{"formula": "Mo4H10Ag2S2N2", "sg": "C2/c", "xc": "ML-r2SCAN+rVV10", "rate of change of the band gap with pressure [meV/GPa]": -6}
{"formula": "LiVPO4", "sg": "Pnma", "xc": "ML-r2SCAN+U", "rate of change of the band gap with pressure [meV/GPa]": 10}
{"formula": "monoclinic BiRh2Hf2Sb", "sg": "Pm", "xc": "ML-r2SCAN", "rate of change of the band gap with pressure [meV/GPa]": 21}
{"formula": "monoclinic FeLa2SrO6", "sg": "C2/m", "xc": "ML-r2SCAN+U", "rate of change of the band gap with pressure [meV/GPa]": -5}
{"formula": "monoclinic Zn2AsO4Br", "sg": "Cc", "xc": "ML-r2SCAN", "rate of change of the band gap with pressure [meV/GPa]": 35}
{"formula": "Y2Ag2TeSe3", "sg": "P-1", "xc": "ML-r2SCAN+rVV10", "rate of change of the band gap with pressure [meV/GPa]": -20}
{"formula": "monoclinic AcTl5S4", "sg": "C2/m", "xc": "ML-r2SCAN+rVV10", "rate of change of the band gap with pressure [meV/GPa]": -167}
{"formula": "tetragonal BeZnSe2", "sg": "P4_12_12", "xc": "ML-r2SCAN+rVV10", "rate of change of the band gap with pressure [meV/GPa]": 58}
{"formula": "triclinic Ge7Si9", "sg": "P1", "xc": "ML-r2SCAN", "rate of change of the band gap with pressure [meV/GPa]": -20}
{"formula": "cubic GeAs4Se8", "sg": "F-43m", "xc": "ML-r2SCAN+rVV10", "rate of change of the band gap with pressure [meV/GPa]": 2}
{"formula": "triclinic GaCdLiS3", "sg": "P1", "xc": "ML-r2SCAN+rVV10", "rate of change of the band gap with pressure [meV/GPa]": 65}
{"formula": "tetragonal SnSrF4", "sg": "P4/nmm", "xc": "ML-r2SCAN+rVV10", "rate of change of the band gap with pressure [meV/GPa]": -122}
{"formula": "rhombohedral SnTlNa2K3Br8", "sg": "R-3m", "xc": "ML-r2SCAN+rVV10", "rate of change of the band gap with pressure [meV/GPa]": -55}
{"formula": "monoclinic Ta4Mg3O12F2", "sg": "C2/c", "xc": "ML-r2SCAN", "rate of change of the band gap with pressure [meV/GPa]": 16}
{"formula": "monoclinic barium pyroborate (Ba2B2O5)", "sg": "P2_1/c", "xc": "ML-r2SCAN", "rate of change of the band gap with pressure [meV/GPa]": 88}
{"formula": "tetragonal SnMgAg2Te4", "sg": "I-4", "xc": "ML-r2SCAN+rVV10", "rate of change of the band gap with pressure [meV/GPa]": 43}
{"formula": "monoclinic Pb7Co8LaCl42F7", "sg": "P2_1", "xc": "ML-r2SCAN+U", "rate of change of the band gap with pressure [meV/GPa]": -49}
{"formula": "Bi2O4F5", "sg": "P1", "xc": "ML-r2SCAN+rVV10", "rate of change of the band gap with pressure [meV/GPa]": -39}
{"formula": "tetragonal Ta4ZrBa3O15", "sg": "P4bm", "xc": "ML-r2SCAN", "rate of change of the band gap with pressure [meV/GPa]": 10}
{"formula": "triclinic Ga14H14Cu2I2O4", "sg": "P-1", "xc": "ML-r2SCAN+rVV10", "rate of change of the band gap with pressure [meV/GPa]": -72}
{"formula": "rhombohedral TlKO2", "sg": "R-3m", "xc": "ML-r2SCAN", "rate of change of the band gap with pressure [meV/GPa]": 41}
{"formula": "monoclinic CuYbO3", "sg": "P2_1/c", "xc": "ML-r2SCAN+U", "rate of change of the band gap with pressure [meV/GPa]": 1}
{"formula": "tetragonal RuOsS4", "sg": "P4_2cm", "xc": "ML-r2SCAN", "rate of change of the band gap with pressure [meV/GPa]": -5}
{"formula": "triclinic Mn2NbTi3P6O24", "sg": "P1", "xc": "ML-r2SCAN+U", "rate of change of the band gap with pressure [meV/GPa]": -11}